Surrogate-model predictions

{"compound": "silica", "space_group": "P3₂21", "system": "migration of the Sb interstitial, α-quartz, q = 0", "method": "estimated r2SCAN meta-GGA", "migration barrier [eV]": 0.65}
{"compound": "yttrium oxyfluoride", "space_group": "R-3m", "system": "migration of the Mn interstitial, rhombohedral, q = +2", "method": "ML-HSE06 hybrid DFT", "migration barrier [eV]": 2.03}